Estimates, from a fitted model

Columns: ML-estimated average atomic volume [Å³/atom]; ML-estimated bulk modulus [GPa]; ML-estimated shear modulus [GPa]; ML-estimated formation enthalpy per atom [eV/atom]
Sr<sub>0.03</sub>Ba<sub>0.97</sub>N<sub>2</sub>, 18.4 54 27 -0.60
AsNaPd, 19.2 57 22 -0.50
Ag<sub>7</sub>Cu<sub>4</sub>O<sub>12</sub>VZn<sub>2</sub>, 13.0 98 21 -0.89
C<sub>7</sub>H<sub>6</sub>NaI<sub>3</sub>N<sub>2</sub>, 16.6 10.9 5.4 -0.10
Br<sub>3</sub>CoCs, 31 15.8 7.0 -1.31
Cr<sub>2</sub>N<sub>2</sub>Zr, 10.9 208 130 -0.98
K<sub>3</sub>P<sub>5</sub>Zr, 27 26.6 15 -0.73
MnH4La6Cl2N2 (P21), 19.5 63 32 -1.30
NaH<sub>6</sub>C<sub>2</sub>Se<sub>2</sub>NO<sub>4</sub>, 11.9 16.3 8 -0.79
HfTa3H2Cl2O4 (P21/c), 14.4 75 41 -1.96
Sc2CuAu, 18.1 104 43 -0.55
Co<sub>3</sub>Ga<sub>5</sub>La<sub>2</sub>Na<sub>12</sub>O<sub>21</sub>, 12.6 90 40 -2.11
Br<sub>2</sub>H<sub>7</sub>NO<sub>2</sub>PbSi<sub>3</sub> (P2<sub>1</sub>/c), 16.2 14.7 8 -0.75
Br<sub>2</sub>Dy<sub>2</sub>Ge<sub>4</sub>H<sub>8</sub>K<sub>2</sub>O<sub>13</sub>, 13.7 45.9 21 -1.88
GdH<sub>5</sub>NO<sub>7</sub>P, 10.1 48.8 20 -1.84
Cu<sub>2</sub>HfNa<sub>2</sub>S<sub>4</sub>, 19.2 46.7 24 -1.19
EuMo<sub>2</sub>O<sub>8</sub>Rb, 16.0 56 25 -2.53
O<sub>4</sub>Tl<sub>4</sub>Zr, 20 29.4 13 -1.62
BaLa<sub>2</sub>Zn<sub>0.01</sub>Ni<sub>0.99</sub>O<sub>5</sub>, 15.1 111 57 -3.00
SmZn<sub>3</sub>, 19.2 71 39 -0.39
EuZn2H16Br6O8, 14.0 20.4 9 -1.21
AlBaPb<sub>12</sub>Te<sub>14</sub>, 34 37.0 21 -0.47
AgPrSe (P-62m), 24 66 30 -1.24
Na2Re3Si4, 16.8 116 64 -0.21
AlBaLiO<sub>3</sub>, 13.5 91 47 -3.11
CuDyO<sub>2</sub>, 15.5 128 38 -2.64
libethenite-type Co<sub>2</sub>HO<sub>5</sub>P, 11.1 82 37 -1.81
K<sub>0.6</sub>Cs<sub>0.4</sub>Cu<sub>4</sub>S<sub>3</sub>, 18.5 48.1 19 -0.52
Nd<sub>0.91</sub>Mo<sub>4</sub>Sb<sub>11.6109</sub>As<sub>0.3591</sub>, 23 95 54 -0.24
CuH2Pb2Cl2NS2 (I41/acd), 19.1 35.5 14 -0.52
Co<sub>2</sub>NbH<sub>8</sub>C<sub>8</sub>Cl<sub>6</sub>O<sub>4</sub>, 15.5 12.1 7.8 -0.61
FeHO<sub>5</sub>RbV, 13.7 47.9 25 -1.98